Machine-learning estimates, not calculations

ML-estimated r2SCAN+rVV10 run on P6/mmm LaCu2(0001) on R-3 MgPSe3(0001) (remark: this method failed a lab check: work of separation) finished: interface separation energy = 1.92 J/m²
ML-estimated r2SCAN+rVV10 run on Pm-3m SrHg(110) on Fm-3m PrH2(110) finished: interface separation energy = 1.31 J/m²
ML-estimated r2SCAN+rVV10 run on Pm-3m YPt3(110) on F-43m AgI(110) (remark: this method failed a lab check: work of separation) finished: interface separation energy = 1.62 J/m²
ML-estimated r2SCAN+rVV10 run on I4/mmm La2BiO2(103) on Fd-3m Si(110) (remark: this method failed a lab check: work of separation) finished: interface separation energy = 1.66 J/m²
ML-estimated r2SCAN+rVV10 run on Fm-3m LaBi(100) on Pa-3 MgTe2(100) (remark: this method failed a lab check: work of separation) finished: interface separation energy = 0.62 J/m²
ML-estimated r2SCAN+rVV10 run on P63/mcm Hf5Si3(0001) on P-6m2 TaN(11-20) finished: interface separation energy = 4.06 J/m²
ML-estimated r2SCAN+rVV10 run on I41/amd Mo2N(101) on Pnma ThS2(100) (remark: this method failed a lab check: work of separation) finished: interface separation energy = 2.57 J/m²
ML-estimated r2SCAN+rVV10 run on I4/mmm WSi2(101) on Cmcm YBO3(100) (remark: this method failed a lab check: work of separation) finished: interface separation energy = 1.55 J/m²